Estimates, from a fitted model

Columns: ML-estimated bandgap [electronvolts]; ML-estimated Hill shear modulus [GPa]; ML-estimated volume modulus [GPa]
Bi4Cl3I0.99Br0.01O4: 2.25, 24.9, 47.5
NaLa0.04Nd0.96Ga4Se8: 2.45, 19.2, 38.0
Cd0.97Hg0.03Se: 1.57, 15.6, 52
Cs2Zn3As4O14: 4.49, 20.6, 37.5
EuNb0.75V0.25S4 [I4_1/amd, #141]: 1.48, 22.5, 55
La4Ge2.25Si0.75S6O6: 3.64, 35.1, 76
LaMg0.15Be0.45As2: 0.51, 43.4, 78
Ba2Nd0.96Pr0.04NbO6: 3.88, 55, 132